Compound	Theory	Remark	Work of separation [J m⁻²]
F-43m AlAs(110) on R-3m KBiS2(10-14)	ML-r2SCAN+rVV10	this method failed a lab check	0.67
film of Co2Si(001) on KBr(100)	ML-r2SCAN+rVV10	this method failed a lab check	0.46
film of SiS2(010) on Ti5Si4(001)	ML-r2SCAN+rVV10	this method failed a lab check	1.41
Fm-3m K2O(111) on Ia-3 Gd2O3(110)	ML-r2SCAN+rVV10	this method failed a lab check	0.98
I41/amd Mo2N(001) on I-4 Cu2ZnSnS4(100)	ML-r2SCAN+rVV10	this method failed a lab check	2.05
Pbca ZnSb(001) on Fm-3m CaO(100)	ML-r2SCAN+rVV10	this method failed a lab check	0.48
film of Pt(111) on LaSn3(111)	ML-r2SCAN+rVV10	this method failed a lab check	3.14
film of Al(100) on InGaP2(100) [zincblende (110)]	ML-r2SCAN+rVV10	this method failed a lab check	1.16
film of BaF2(111) on Ge2ON2(110)	ML-r2SCAN+rVV10	this method failed a lab check	1.00
film of SiC(110) [F-43m] on HoAs(100)	ML-r2SCAN+rVV10	this method failed a lab check	1.60
film of Hf3Ge(100) on NaCl(100)	ML-r2SCAN+rVV10	this method failed a lab check	0.69
film of SrCaSn(001) on tetragonal BaTiO3(110)	ML-r2SCAN+rVV10	this method failed a lab check	1.36
Fm-3m Li2O(111) on R-3m SmSI(0001)	ML-r2SCAN+rVV10	this method failed a lab check	0.18
film of Ba3As2O8(0001) on CuPN2(110)	ML-r2SCAN+rVV10	this method failed a lab check	0.79
film of Ag2BaSnS4(001) on hexagonal NbN(10-10)	ML-r2SCAN+rVV10	this method failed a lab check	0.61
film of CuInS2(101) on Y2SiO5(11-1), fit 2	ML-r2SCAN+rVV10	this method failed a lab check	0.97
film of Nb2C(100) on Si(111)	ML-r2SCAN+rVV10	this method failed a lab check	3.61
film of BiI3(01-12) on Sb2Te(0001)	ML-r2SCAN+rVV10	this method failed a lab check	0.27
film of FeNi(100) on Au(100), fit 3	ML-r2SCAN+rVV10	this method failed a lab check	3.44
film of AgAuF4(100) on YbIn(110)	ML-r2SCAN+rVV10	this method failed a lab check	4.18
P213 PdGa(100) on P-42m AgIn5Se8(001)	ML-r2SCAN+rVV10	this method failed a lab check	0.76
Pm-3m PbTiO3(110) on P63/mmc GaS(0001)	ML-r2SCAN+rVV10	this method failed a lab check	0.31
film of Ca2SnO4(010) on RbYS2(10-14)	ML-r2SCAN+rVV10	this method failed a lab check	1.16
Pnma Pd3B(110) on Fm-3m SrTe(100)	ML-r2SCAN+rVV10	this method failed a lab check	1.38
film of Ta(110) on GeSe(100)	ML-r2SCAN+rVV10	this method failed a lab check	2.72
P42/mnm RuO2(110) on I4/mcm Mo5Si3(110), fit 4	ML-r2SCAN+rVV10	this method failed a lab check	3.63
film of KBiS2(10-14) on TiO2(110) [P4_2/mnm]	ML-r2SCAN+rVV10	this method failed a lab check	0.57
film of LaBi(100) on ZrRh3(111)	ML-r2SCAN+rVV10	this method failed a lab check	2.42
Cmc21 Al4CO4(110) on F-43m InP(110)	ML-r2SCAN+rVV10	this method failed a lab check	0.77
film of CuScO2(10-10) on Ba3As2O8(0001)	ML-r2SCAN+rVV10	this method failed a lab check	0.47
Fd-3m YRh2(111) on Cm AlGa3N4(010) [wurtzite (11-20)]	ML-r2SCAN+rVV10	this method failed a lab check	2.58
Pm-3m TiIr3(110) on F-43m InP(110), fit 2	ML-r2SCAN+rVV10	this method failed a lab check	3.47